Estimated by a model fitted to DFT

{"formula": "film of Bi3Se4(0001) (R-3m) on HoHg(111) (Pm-3m)", "xc": "estimated r2SCAN+rVV10", "work per unit area to separate the interface into two free surfaces [J/m2]": 2.67}
{"formula": "film of TiGe2(111) (Fddd) on Ti2O(10-10) (P-3m1)", "xc": "estimated r2SCAN+rVV10", "work per unit area to separate the interface into two free surfaces [J/m2]": 3.75}